Machine-learning estimates, not calculations

When an empty O lattice site and a single Cu interstitial side by side in monoclinic HfO2 (space group P21/c) is calculated with estimated HSE06 (remark: shallow levels aren't counted), the transition level above valence band (-2/-3) is 5.59 eV. When Sn at a Ce site beside In in place of one Ce atom in ceria (CeO2) (space group Fm-3m) is calculated with ML-predicted HSE06 (remark: shallow levels aren't counted), the (0/-1) level measured from the valence band maximum is 0.82 eV. We ran ML-HSE06 on the nearest-neighbour configuration of Be substituting for In and Ge at a site normally held by In in bixbyite In2O3 (remark: shallow levels aren't counted) and found that its transition level above valence band (+1/0) is 0.96 eV. When the nearest-neighbour configuration of substitutional Ga on the O site and Be occupying one Zr site in monoclinic ZrO2 is calculated with ML-HSE06 (remark: shallow levels aren't counted), the -2/-3 level relative to the VBM is 3.93 eV. When As on O's site next to Sc on Zr's site in Hf0.5Zr0.5O2 in hafnia's polar orthorhombic form, with Hf and Zr in alternate (001) planes is calculated with ML-predicted HSE06 (remark: shallow levels aren't counted), the +2/0 ionization level above the VBM is 2.46 eV. When La replacing an Al atom next to interstitial O in wurtzite AlN is calculated with ML-estimated HSE06 (remark: shallow levels aren't counted), the E(+1/0) − E_VBM is 0.68 eV. We ran ML-predicted HSE06 on the nearest-neighbour pair of one S atom in place of a host Si atom and interstitial Co in 4H-SiC (remark: shallow levels aren't counted) and found that its transition level above valence band (+2/+1) is 1.19 eV. When Pt replacing a Si atom beside Cl replacing a Si atom in silicon is calculated with ML-HSE06 (remark: shallow levels aren't counted), the thermodynamic charge transition level (0/-1) from the valence band is 0.97 eV. When the N-on-C substitution as a nearest neighbour of Be at an interstitial site in diamond is calculated with ML-HSE06 (remark: shallow levels aren't counted), the 0/-1 ionization level above the VBM is 4.73 eV. When the nearest-neighbour pair of As at a site normally held by Mo and the O interstitial in 2H-MoS2 (space group P63/mmc) is calculated with estimated HSE06 (remark: shallow levels aren't counted), the location of ε(+1/0) above the valence band edge is 0.01 eV. When the nearest-neighbour configuration of the Zn_Ga substitutional defect and the In_Ga substitutional defect in β-Ga2O3 (space group C2/m) is calculated with estimated HSE06 (remark: shallow levels aren't counted), the transition level above valence band (+1/0) is 0.65 eV. When the Mn_Sc-Ni_Sc pair in bixbyite Sc2O3 is calculated with ML-predicted HSE06 (remark: shallow levels aren't counted), the energy of the +3/+2 transition above the valence band top is 0.35 eV. When a nearest-neighbor pair of substitutional Te on the O sublattice and La on the Hf site in hafnon (HfSiO4) is calculated with ML-HSE06 (remark: shallow levels aren't counted), the transition level above valence band (+2/+1) is 1.18 eV. When a N_O substitution beside Be on the Al site in α-Al2O3 (space group R-3c) is calculated with ML-estimated HSE06 (remark: shallow levels aren't counted), the 0/-1 level, VBM-referenced is 2.22 eV. When Ga at a Si site next to interstitial Be in beta-Si3N4 is calculated with ML-HSE06 (remark: shallow levels aren't counted), the position of the +1/-1 level above the VBM is 4.08 eV. When substitutional Si on the Ge site adjacent to the Cu interstitial in rutile GeO2 is calculated with ML-predicted HSE06 (remark: shallow levels aren't counted), the thermodynamic +3/+2 level above the valence band is 0.14 eV. We ran ML-predicted HSE06 on a La_Ti substitution next to Nb at a Ti site in rutile TiO2 (remark: shallow levels aren't counted) and found that its thermodynamic charge transition level (+2/+1) from the valence band is 0.35 eV. We ran ML-HSE06 on the La_Zn-Mn_i complex in wurtzite ZnO (remark: shallow levels aren't counted) and found that its ε(+4/+3) referenced to the valence band edge is 0.15 eV. When C on O's site next to interstitial K in hexagonal La2O3 is calculated with ML-predicted HSE06 (remark: shallow levels aren't counted), the +1/0 level, VBM-referenced is 3 eV. We ran ML-HSE06 on interstitial Cr next to interstitial Li in wurtzite GaN (remark: shallow levels aren't counted) and found that its energy of the +4/+3 transition above the valence band top is 0.16 eV. When the 1NN complex of Si at a site normally held by Ga with Ca at a site normally held by Ga in InGaZnO4 (space group P2/m) (an ordered alloy) is calculated with estimated HSE06 (remark: shallow levels aren't counted), the location of ε(+1/0) above the valence band edge is 0.32 eV. We ran ML-predicted HSE06 on a complex of the F_i defect and Ti at a site normally held by Si at nearest-neighbour separation in sinoite (Si2N2O) (remark: shallow levels aren't counted) and found that its transition level above valence band (0/-1) is 1.06 eV. We ran ML-estimated hybrid DFT (HSE06) on vanadium at an interstitial site adjacent to vanadium at an interstitial site in diamond-cubic Ge (space group Fd$\bar{3}$m) (remark: shallow levels aren't counted) and found that its trap level E$_t$ − E$_v$ (+/0) is 0.45 eV. We ran estimated HSE06 on Li substituting for Ga and an interstitial O atom on neighbouring sites in zinc-blende GaAs (remark: shallow levels aren't counted) and found that its -1/-2 level, VBM-referenced is 0.53 eV. We ran estimated HSE06 on a Cu atom at an interstitial site beside the B vacancy in BN (space group F-43m) (remark: shallow levels aren't counted) and found that its (+1/0) level measured from the valence band maximum is 1.31 eV. We ran ML-predicted HSE06 on a K atom occupying a Si site paired with interstitial Cu in alpha-quartz SiO2 (space group P3221) (remark: shallow levels aren't counted) and found that its ε(+2/+1) referenced to the valence band edge is 0.13 eV. We ran estimated HSE06 on the first-neighbour pair formed by Sn substituting for Ge and Lu at a site normally held by Ge in SiGe, ordered as zinc blende (the real alloy is random) (remark: shallow levels aren't counted) and found that its E(0/-1) − E_VBM is 0.31 eV.